Estimates from a network trained on simulations for materials that may not exist (not simulated directly).

Ba₃H₁₅Ir₂Rh in #36 by ML-r2SCAN meta-GGA → shear modulus 19.4 GPa
ThSiC₂ in #64 by ML-r2SCAN meta-GGA → shear modulus 81 GPa
AlFe₂AsRh₂O₁₀ in #11 by ML-r2SCAN+U → shear modulus 94 GPa
LaCoRuAs₂ in #129 by ML-r2SCAN meta-GGA → shear modulus 73 GPa
NbAlCr₆NiC₄ in #189 by ML-DFT (PBEsol) → shear modulus 123 GPa
SrPd9Ta2 in Fmmm by ML-r2SCAN meta-GGA → shear modulus 60 GPa
Mn₅Fe₂O₈ in #1 by ML-r2SCAN+U → shear modulus 51 GPa
CaHfRh₂BiSb in #115 by ML-r2SCAN meta-GGA → shear modulus 45.8 GPa
Ni₃Cu in #44 by ML-r2SCAN meta-GGA → shear modulus 85 GPa
CeRh₂Si₂ in #139 by ML-DFT (PBEsol) → shear modulus 93 GPa
Ca₁₀Pb₂O₅ in #44 by ML-r2SCAN meta-GGA → shear modulus 34.0 GPa
Mn₄Al₅Ga₈Co in #38 by ML-r2SCAN meta-GGA → shear modulus 65 GPa
Sn₃IrAu₃ in #87 by ML-r2SCAN meta-GGA → shear modulus 25.6 GPa
Rb₂KP in #216 by ML-r2SCAN meta-GGA → shear modulus 8.1 GPa
Sr4Al2BRh8 in C2/m by ML-r2SCAN meta-GGA → shear modulus 38.7 GPa
Mg6Ga2As in P1 by ML-r2SCAN meta-GGA → shear modulus 24.4 GPa